{"formula": "amorphous Sb32Te35P33", "xc": "ML-r2SCAN+rVV10", "remark": "a learned potential made the glass", "density [g/cm³]": 5.2}
{"formula": "Ga2Zn4Ag5", "sg": "C2/m", "xc": "ML-DFT (r2SCAN)", "plasma frequency [eV]": 6.6}
{"formula": "V/a-SiO2 interface", "xc": "ML-DFT (r2SCAN)", "remark": "a learned potential made the glass", "unrelaxed work of separation [J/m²]": 2.7}
{"formula": "MoPt3", "sg": "P63/mmc", "case": "Pt and Mo on each other's sites, charge: 0", "xc": "ML-DFT (r2SCAN)", "energy to exchange two nearby atoms [eV]": 1.3}
{"formula": "Re(0001) on PtSi(011) (MnP structure)", "xc": "ML-r2SCAN+rVV10", "remark": "this method failed a lab check", "work of separation [J/m²]": 3.5}
{"formula": "ordered Hg0.8Cd0.2S", "sg": "P3m1", "xc": "ML-TASK", "predicted band gap [eV]": 0.5}
{"formula": "CSrNF (01-18) surface", "sg": "R-3m", "xc": "ML-r2SCAN+rVV10", "ionization energy [eV]": 5.3}
{"formula": "a-B-Y-Al-O (cation ratio B:Y:Al = 53:27:20)", "xc": "ML-r2SCAN+rVV10", "remark": "a learned potential made the glass", "formation energy [eV/atom]": -3.1}
{"formula": "Ga3ScO6", "sg": "C2/m", "xc": "ML-hybrid DFT (HSE06)", "predicted band gap [eV]": 4.8}
{"formula": "GaSCl", "sg": "P3c1", "xc": "ML-DFT (r2SCAN)", "hole mass [m_e]": 2.0}
{"formula": "Nd2O5C (110) surface", "sg": "Cmcm", "xc": "ML-r2SCAN+rVV10", "remark": "4f levels left out", "ionization energy [eV]": 6.4}
{"formula": "Ba0.5Ca0.5Hf0.25Sn0.75O3/NaSbO3 heterojunction grown on LaAl0.5Ga0.5O3(001)", "xc": "an ML model of a dielectric-dependent hybrid + SOC", "remark": "this method failed a lab check", "hole barrier from the first layer into the second [eV]": 0.5}
{"formula": "Cmc21 ZrGeTe4(010) on Fm-3m YH2(110)", "xc": "ML-r2SCAN+rVV10", "remark": "this method failed a lab check", "work of separation [J/m²]": 1.2}
{"formula": "BeO", "sg": "P6_3mc", "case": "H in an interstitial position (H_i)", "xc": "ML-hybrid DFT (HSE06)", "remark": "further charges may be stable", "transition level above valence band (+1/0) [eV]": 5.4}
{"formula": "Zr4PbS8", "sg": "R-3m", "xc": "ML-DFT (r2SCAN)", "shear modulus [GPa]": 29}
{"formula": "Sn2Co3TaP24", "sg": "R3m", "xc": "ML-DFT (r2SCAN)", "plasma frequency [eV]": 1.1}